Rough figures, taken from calculations and perturbed at random

approximate HSE06 hybrid DFT predicts that S on Si's site next to interstitial O in diamond cubic Si (Fd-3m) has a transition level above valence band (+2/+1) of 0.44 eV.
approximate HSE06 hybrid DFT gives the S-Y pair (S_O–Y_Hf) in monoclinic HfO₂ (No. 14) (remark: the host may rearrange around S_O–Y_Hf(+5); S_O–Y_Hf(+5) may not be converged; a level of S_O–Y_Hf may be missing) a transition level above valence band (+5/+3) of 1.22 eV.
approximate HSE06 hybrid DFT gives the F-Zr pair (F_O–Zr_Al) in alpha-Al₂O₃ a transition level above valence band (+1/0) of 6.87 eV.
approximate HSE06 hybrid DFT gives the O-Y pair (O_F–Y_Ca) in α-CaF₂ (remark: the host may rearrange around O_F–Y_Ca(+2)) a transition level above valence band (+2/+1) of 1.79 eV.